Calculated results with some random noise added

| crystal | system | method | result |
|---|---|---|---|
| bulk hexagonal BN | interstitial Au atom [-1] | approximate r2SCAN | migration barrier (within the (0 0 1) plane) 0.13 eV |
| zinc-blende GaAs | one Te atom in place of a host As atom and the Sn-on-Ga substitution on neighbouring sites | approximate HSE06 | binding energy in the neutral charge state 0.15 eV |